Estimates, from a fitted model

# ML-estimated fundamental band gap [eV]; ML-estimated linear thermal expansion coefficient [10⁻⁶/K]
Ga3In5Te12 1.07, 10.7
Ba2NiTeO5.52S0.48 2.79, 15.1
MgSbTe2I 1.25, 19.2
RuSi0.36Ge0.64 0.21, 9.4
La2GeO4(TiO3) 3.54, 8.9
BiBr0.6Cl0.4O 2.84, 20.3
GaTePO3 3.70, 10.4
RbCd4In1.5Sc3.5O12 3.46, 8.4
InGa0.75SiSe2.25 1.66, 12.5
CsAgBi2S4 1.08, 18.6
Na0.13K0.87Ag2PS4 2.91, 16.8
Cu2Si0.95Ge0.05S2Se 2.09, 9.1
In2CdTe3 0.81, 17.1
AsAuSe4 1.19, 17.3
Sc2Ag4Sn2Hg2Se11 1.09, 11.6
Ga1.98In0.02RbS3.5 3.30, 17.4
C0.92N0.08 2.10, 8.7
AlBa2O6Ta 4.58, 8.3
Sm1.2Nd0.8MnNiO6 1.51, 10.2
Mn0.06Cd0.94O 2.44, 12.6
Y0.7La0.3N 1.51, 9.5
K0.1Cs0.9PbI3 1.84, 33.4
SrAsK6NO5 2.87, 26.4
Sr2Mg0.8Zn0.2PO6 6.44, 11.8